Estimated by a model fitted to DFT

{"formula": "CuAl2(110) [I4/mcm] on YH2(111) [Fm-3m]", "xc": "surrogate r²SCAN+rVV10", "separation work [J/m2]": 1.63}
{"formula": "NiAs(10-10) [P63/mmc] on AlAs(110) [F-43m]", "xc": "surrogate r²SCAN+rVV10", "remark": "this method failed a lab check: work of separation", "separation work [J/m2]": 0.88}
{"formula": "Ibam Ba2ZnAs2(010) on P42/mnm ZnF2(110)", "xc": "surrogate r²SCAN+rVV10", "separation work [J/m2]": 0.9}
{"formula": "HfSiS(001) [P4/nmm] on Zn(0001) [P63/mmc]", "xc": "surrogate r²SCAN+rVV10", "separation work [J/m2]": 0.49}
{"formula": "BiTi8O7(010) [Cmmm] on Rh(111) [Fm-3m]", "xc": "surrogate r²SCAN+rVV10", "separation work [J/m2]": 3.75}
{"formula": "P-3m1 Sb2Te(0001) on Fm-3m La(111)", "xc": "surrogate r²SCAN+rVV10", "separation work [J/m2]": 1.99}
{"formula": "GaAs(111)B [F-43m] on WS2(0001) [P63/mmc]", "xc": "surrogate r²SCAN+rVV10", "separation work [J/m2]": 0.28}
{"formula": "Ag(100) [Fm-3m] on Cs2PbCl6(100) [Fm-3m]", "xc": "surrogate r²SCAN+rVV10", "remark": "this method failed a lab check: work of separation", "separation work [J/m2]": 0.32}
{"formula": "Ba2ZnO3(001) [C2/c] on CuGaO2(01-12) [R-3m]", "xc": "surrogate r²SCAN+rVV10", "separation work [J/m2]": 1.23}
{"formula": "Ta2C(0001) [P-3m1] on SrAl4O7(100) [C2/c]", "xc": "surrogate r²SCAN+rVV10", "remark": "this method failed a lab check: work of separation", "separation work [J/m2]": 1.84}
{"formula": "Ti3O(0001) [P-31c] on RuTe2(111) [Pa-3]", "xc": "surrogate r²SCAN+rVV10", "remark": "this method failed a lab check: work of separation", "separation work [J/m2]": 3.47}
{"formula": "Ir3Si(101) [I4/mcm] on Bi2OS2(001) [P4/nmm]", "xc": "surrogate r²SCAN+rVV10", "remark": "this method failed a lab check: work of separation", "separation work [J/m2]": 1.63}
{"formula": "Co2MnAl(100) [Fm-3m] on SrTiO3(100) [Pm-3m]", "xc": "surrogate r²SCAN+rVV10", "remark": "this method failed a lab check: work of separation", "separation work [J/m2]": 2.99}
{"formula": "ErMg(110) [Pm-3m] on ZrSi2(021) [Cmcm]", "xc": "surrogate r²SCAN+rVV10", "separation work [J/m2]": 2.77}
{"formula": "Mg(0001) [P63/mmc] on NdZn(111) [Pm-3m]", "xc": "surrogate r²SCAN+rVV10", "separation work [J/m2]": 1.74}
{"formula": "V(100) [Im-3m] on TiTc(110) [Pm-3m]", "xc": "surrogate r²SCAN+rVV10", "separation work [J/m2]": 4.57}
{"formula": "Cu(111) [Fm-3m] on BiI3(0001) [R-3]", "xc": "surrogate r²SCAN+rVV10", "remark": "this method failed a lab check: work of separation", "separation work [J/m2]": 0.57}
{"formula": "Dy2O2Te(101) [I4/mmm] on Na2O(111) [Fm-3m]", "xc": "surrogate r²SCAN+rVV10", "separation work [J/m2]": 0.91}
{"formula": "P6/mmm YSi2(10-10) on Fm-3m TaC(100)", "xc": "surrogate r²SCAN+rVV10", "separation work [J/m2]": 1.49}
{"formula": "Cu(111) [Fm-3m] on AuSn(10-11) [P63/mmc]", "xc": "surrogate r²SCAN+rVV10", "separation work [J/m2]": 2.31}
{"formula": "Au(100) [Fm-3m] on CoPt(001) [P4/mmm]", "xc": "surrogate r²SCAN+rVV10", "separation work [J/m2]": 3.52}
{"formula": "MgWO4(010) (wolframite type)–Ti(0001) interface", "xc": "surrogate r²SCAN+rVV10", "remark": "this method failed a lab check: a work of adhesion's change between two substrates", "ideal work of separation (W_sep) [J/m2]": 3.25}
{"formula": "V2AlC(0001) [P63/mmc] on Nd2O3(0001) [P-3m1]", "xc": "surrogate r²SCAN+rVV10", "remark": "this method failed a lab check: work of separation", "separation work [J/m2]": 1.91}
{"formula": "KF(100) [Fm-3m] on CaSe(100) [Fm-3m]", "xc": "surrogate r²SCAN+rVV10", "separation work [J/m2]": 0.37}